Compound & Space group & Case & Theory & Remark & Ionization energy [eV] \\
\hline
MgSeO4 (001) surface & P21, no. 4 & - & ML-r2SCAN & - & 8.55 \\
CsNaOsO4 (110) surface & I-4, no. 82 & - & ML-r2SCAN & - & 4.12 \\
SmInO3 (111) surface & Ibca, no. 73 & - & ML-r2SCAN & 4f levels left out & 5.85 \\
CaB2TeO6 & P1 & (1-20) surface & ML-r2SCAN & - & 6.29 \\
Ca7Mg17ScN17 & I4/mmm & (114) surface & ML-r2SCAN & - & 2.94 \\
Mg7Fe2O9 (331) surface & Fm-3m, no. 225 & - & ML-r²SCAN+U+rVV10 & - & 3.47 \\
Cs2PbPoSe & P21/m & (110) surface & ML-r²SCAN+rVV10 & - & 3.49 \\
RbSbF6 (11-20) surface & R-3m, no. 166 & - & ML-r²SCAN+rVV10 & - & 10.07 \\